Calculated results with some random noise added

[approximate r2SCAN] CSi (P6_3mc, #186), Ga interstitial migration, 4H, q = +3: E_mig within the (0 0 1) plane = 1.42 eV
[approximate r2SCAN] InP (F-43m, #216), Na interstitial migration, zinc-blende, q = +1: migration energy (Em) for three-dimensional transport = 0.73 eV
[approximate r2SCAN] O2Ti (I4_1/amd, #141), C interstitial migration, anatase, q = +4: migration energy (Em) for three-dimensional transport = 1.33 eV
[approximate r2SCAN] NZr (Fm-3m, #225), Zr-vacancy-assisted migration of Zr-site Al, rock-salt (remark: The lowest form has the vacancy as far from the guest as the definition allows, so they may repel, and be kept together only by the definition): migration energy (Em) for three-dimensional transport = 3.91 eV
[approximate r2SCAN] CoSi2 (Fm-3m, #225), Co-vacancy-assisted migration of Co-site Ti, fluorite-type: migration energy (Em) for three-dimensional transport = 2.6 eV
[approximate r2SCAN] AlAs (F-43m), Sb migration by the interstitial mechanism, zinc-blende, charge -1 (remark: In r2SCAN a form with the displaced host atom further from the guest, or the host further rearranged, lies up to 0.6 eV below the lowest compact form): migration energy (Em) for three-dimensional transport = 0.59 eV
[approximate r2SCAN] BN (P6_3/mmc, #194), La interstitial migration, hexagonal, q = +3: E_mig within the (0 0 1) plane = 0.25 eV
[approximate r2SCAN] As2GaIn (P-4m2, #115), Ta interstitial migration, ordered zinc-blende, q = +2, unpaired electrons: 1 (remark: The search reached its limit of time before it had tried every likely hop, so a lower path is likelier than usual): E_mig within the (0 0 1) plane = 1.2 eV
[approximate r2SCAN] Ti (P6_3/mmc, #194), Ti-vacancy-assisted migration of Ti-site Mn, hcp: E_mig within the (0 0 1) plane = 1.46 eV
[approximate r2SCAN] GaP (F-43m), Ge migration by the interstitial mechanism, zinc-blende, charge 0: migration energy (Em) for three-dimensional transport = 0.74 eV
[approximate r2SCAN] BAs (F-43m), S migration by the interstitial mechanism, zinc-blende, charge 0: migration energy (Em) for three-dimensional transport = 0.68 eV
[approximate r2SCAN] Ge (Fd-3m, #227), Ag interstitial migration, diamond-cubic, q = +1: migration energy (Em) for three-dimensional transport = 0.04 eV
[approximate r2SCAN] LiO3Ta (R3c, #161), F interstitial migration, rhombohedral, q = -1: migration energy (Em) for three-dimensional transport = 0.8 eV
[approximate r2SCAN] SeZn (F-43m, #216), Se-vacancy-assisted migration of Se-site S, zinc-blende, q = 0: migration energy (Em) for three-dimensional transport = 1.99 eV